(10-1)-oriented BBiMnTeS6 surface (P2_1, monoclinic) | ML-r²SCAN | valence band maximum below the vacuum level: 5.36 eV
GeSbSe glass (atomic ratio Ge:Sb:Se = 49:39:12) | an ML model of a learned potential | ρ: 5.38 g/cm3
Mg–Ta–O–N glass (42.2 at.% Mg, 6.9 at.% Ta, 34.1 at.% O and 16.8 at.% N) | ML-HSE06 (remark: a learned potential made the glass) | estimated band gap E_g including band-tail states: 3.40 eV
I4/mmm TiAl3(112) on Immm Na2PtO2(001), fit 3 | ML-r2SCAN+rVV10 (remark: this method failed a lab check) | ideal work of separation (W_sep): 0.91 J/m^2
Si–Y–Ta–O–N glass (27.3 at.% Si, 6.7 at.% Y, 3.4 at.% Ta, 41.3 at.% O and 21.3 at.% N) | ML-HSE06 (remark: a learned potential made the glass) | estimated band gap E_g including band-tail states: 3.95 eV
GdAlFe2Ge6 (I4/mmm, tetragonal), interchange of one Ge atom and one Fe atom, charge: 0 | ML-r²SCAN | antisite pair formation energy (nearby sites): 2.02 eV
Sr2MgSb2 (Cmc2_1, orthorhombic) | ML-HSE06 with spin-orbit coupling | estimated band gap: 1.15 eV
La8Cu3Ge3RuAu (P4/mmm) | ML-r²SCAN | plasma energy ħω_p: 2.80 eV